{"formula": "GaGe2", "sg": "P6222, hexagonal", "case": "V(Ge) migration, path: the easiest", "xc": "ML-r²SCAN on a learned potential's paths", "migration energy barrier [eV]": 0.32}
{"formula": "LaScC2", "sg": "I-4, tetragonal", "case": "interstitial La diffusion, path: the easiest", "xc": "ML-r²SCAN on a learned potential's paths", "migration energy barrier [eV]": 0.68}
{"formula": "LaPt2B", "sg": "P6222, hexagonal", "case": "V(Pt) migration, path: the easiest", "xc": "ML-r²SCAN on a learned potential's paths", "migration energy barrier [eV]": 1.31}
{"formula": "Al3GaAs4", "sg": "P-43m", "case": "As migration by the vacancy mechanism, charge: -3, path: the easiest", "xc": "ML-r²SCAN+rVV10 on a learned potential's paths", "migration energy barrier [eV]": 1.98}
{"formula": "Si2As2O7", "sg": "P3, trigonal", "case": "V(As) migration, ion charge: 2, path: the easiest", "xc": "ML-r²SCAN on a learned potential's paths", "migration energy barrier [eV]": 1.47}
{"formula": "SrMgMn3Ag2GeSe4", "sg": "P-1, triclinic", "case": "interstitial Ge diffusion, ion charge: 1, path: the easiest", "xc": "ML-r²SCAN on a learned potential's paths", "migration energy barrier [eV]": 0.47}
{"formula": "Cu2SiS3", "sg": "Cc", "case": "Cu migration by the vacancy mechanism, charge: 1, path: the easiest", "xc": "ML-r²SCAN on a learned potential's paths", "migration energy barrier [eV]": 0.64}
{"formula": "YCoNiGe2", "sg": "I-4m2", "case": "Y migration by the vacancy mechanism, path: the easiest", "xc": "ML-r²SCAN on a learned potential's paths", "migration energy barrier [eV]": 3.20}
{"formula": "fluorite-type NiSi2", "case": "interstitial Si diffusion, path: the easiest", "xc": "ML-r²SCAN on a learned potential's paths", "migration energy barrier [eV]": 0.69}
{"formula": "Y", "sg": "P63/mmc, hexagonal", "case": "V(Y) migration, path: the easiest", "xc": "ML-r²SCAN on a learned potential's paths", "migration energy barrier [eV]": 0.60}
{"formula": "CsPmS2", "sg": "P63/mmc, hexagonal", "case": "interstitial Cs diffusion, ion charge: 1, path: the easiest", "xc": "ML-HSE06 on a learned potential's paths", "migration energy barrier [eV]": 0.18}
{"formula": "AlNb3O6", "sg": "P-1", "case": "O migration by the vacancy mechanism, path: the easiest", "xc": "ML-r²SCAN on a learned potential's paths", "migration energy barrier [eV]": 1.46}